Surrogate-model predictions

## rhombohedral LiPb(10-11)/rhombohedral Y2C(10-14)
ML-predicted r2SCAN+rVV10 results
work of separation: 2.03 J/m²

## orthorhombic ZnGeN2(010)/monoclinic HfS3(001)
ML-predicted r2SCAN+rVV10 results
work of separation: 0.35 J/m²

## interface between Sr(001) and Ta-terminated Ta2N(0001)
ML-predicted r2SCAN+rVV10 results
remark: this method has passed no lab check, and failed one on pairs that react
work of separation: 1.85 J/m²

## hexagonal MoP(10-10)/orthorhombic GdScO3(001)
ML-predicted r2SCAN+rVV10 results
remark: this method failed a lab check: work of separation
work of separation: 1.39 J/m²

## trigonal SrMg2Sb2(0001)/rhombohedral RbErS2(0001)
ML-predicted r2SCAN+rVV10 results
work of separation: 0.22 J/m²

## cubic C(110)/trigonal MgBe2N2(0001)
ML-predicted r2SCAN+rVV10 results
work of separation: 0.75 J/m²

## cubic Li3Sb(110)/monoclinic SrNb2O6(010)
ML-predicted r2SCAN+rVV10 results
work of separation: 1.13 J/m²

## cubic AuZn(100)/tetragonal Mo3B2(100)
ML-predicted r2SCAN+rVV10 results
work of separation: 3.92 J/m²